| Crystal | Space group | Method | Reflectance at the dip [%] |
|---|---|---|---|
| CaLa6Y5V21Zn7 | P4mm, tetragonal | ML-DFT-r2SCAN | 52 |
| La3IrAl3Sn2 | P-62m, hexagonal | ML-DFT-r2SCAN | 47 |
| ScTaTi6Al3O7 | P42nm, tetragonal | ML-DFT-r2SCAN | 41 |
| La3NiGa5 | P-62m | ML-DFT-r2SCAN | 55 |
| Yb2Cu7Zn12 | P-6, hexagonal | ML-DFT-r2SCAN | 61 |
| ClY2Te3 | Immm, orthorhombic | ML-r²SCAN+rVV10 | 19 |
| Sr2Hf6Bi | P-3m1 | ML-DFT-r2SCAN | 45 |
| Ba2LaB2Ga2 | R-3m | ML-r²SCAN+rVV10 | 40 |